Estimates, from a fitted model

For each compound: ML-estimated Debye temperature [K]; ML-estimated average atomic volume [Å^3]; ML-estimated thermal conductivity [W/mK]
Zr2Fe0.77Ni0.23 is 249 18.93 7.9
LuCo4As2 is 333 13.69 4.19
AlH2N3Se is 285 13.76 2.63
PdHf2P2 is 326 16.48 10.0
CsSi2 is 211 31.6 1.47
Pt0.8I0.2 is 164 17.96 13.3
AsIr3 is 302 14.39 13.4
ReCuK4C4N2O4 is 228 18.67 1.61